Output of a DFT surrogate for possibly hypothetical materials.

compound  symmetry  system  method  remark  result
PtAs2  P43212  substitutional O impurity at the As site (O_As), defect formation energy minimized over growth conditions  ML-r2SCAN with HSE06 band edges  further charges may be stable  formation energy (EF = Eg/2) 1.76 eV
melt-quenched amorphous AlO1.147N0.235  -  -  ML-DFT-r2SCAN  a learned potential made the glass  E_form -2.73 eV per atom
ZrTi5Ru4  P4/mmm  -  ML-DFT-r2SCAN  -  shear modulus of elasticity 96 GPa
KHgSbS3  C2/c  interstitial Sb (Sb_i)  ML-DD-RSH-CAM  further charges may be stable  (+/0) defect level above the top of the valence band 1.69 eV
Sn2(PO4)F  P3m1  -  ML-r2SCAN+rVV10  -  compression modulus 31.5 GPa
hexagonal CaAgAs (10-10)/cubic CdTe (100) heterojunction, fit 2  -  -  ML-r2SCAN+rVV10 with HSE06 band edges  -  VBO (CaAgAs relative to CdTe) 1.29 eV
NbCoNiZn  F-43m  -  ML-DFT-PBEsol  -  bulk resistivity at room temperature 48 μΩ cm
Ag2NaPSe4(1 2 0)  Pmn21  -  ML-DFT-r2SCAN  -  valence band maximum below the vacuum level 5.06 eV
SbAs3  R-3m  neutral missing Sb atom (V_Sb), Sb-rich growth conditions  ML-r2SCAN+rVV10  -  defect formation enthalpy ΔHf 1.19 eV
SrMnHf2S6  C2/m  S migration by the vacancy mechanism, charge: -2, path: the easiest  ML-HSE06 on a learned potential's paths  -  E_mig 1.32 eV
Tb2CuSb5Rh2  I-42m  -  ML-DFT-r2SCAN  -  bulk resistivity at room temperature 49 μΩ cm
PrPt2  Fd-3m  (111) surface  ML-DFT-r2SCAN  -  ΔE_ads(NH3) at the r²SCAN level -1.15 eV